- Cd2ZrO4 (space group P4322): ML-DFT-r2SCAN shear modulus 40 GPa
- In(101) in contact with TiO2-ended SrTiO₃(001) (cubic perovskite structure): ML-r2SCAN+rVV10 (remark: this method failed a lab check) work of separation 0.7 J/m²
- (010)-oriented CdMgS₂ surface (space group #33): ML-DFT-r2SCAN ionization potential 6.6 eV
- Rh₂Mg₃ (space group #164): ML-DFT-r2SCAN plasma frequency 4.8 eV
- Ti₁₆Al₈O₄₇Se (space group #8): ML-r2SCANh predicted band gap 4.0 eV
- magnesium thioaluminate (MgAl₂S₄) (space group #63), (130) facet: ML-DFT-r2SCAN ionization potential 6.3 eV
- Na₂VO₂(AsO₄) (space group #2), sodium vacancy defect: ML-DFT-HSE06 (remark: further charges may be stable) transition level above valence band (0/-1) 1.0 eV
- Na8ScAl6Cu12Si8Tc2 (space group Pm): ML-r2SCANh predicted band gap 0.0 eV
- (001)-oriented Lu₂SnSe₄ surface (space group #10): an ML model of the study of adsorption in HSE06 (starting from r2SCAN's structures) adsorption energy of H by HSE06 1.3 eV
- Ti₅Sn₃P (space group #193): ML-DFT-r2SCAN (remark: without LO-TO splitting) top optical phonon 414 cm⁻¹
- Tl₂Cu₂MnTe₄ (space group #12): ML-r2SCAN+rVV10 plasma frequency 2.6 eV
- Ac₃S₄ (space group #220): ML-r2SCAN, quasi-harmonic to first order mean linear thermal expansion at 300 K by r2SCAN 17 10⁻⁶/K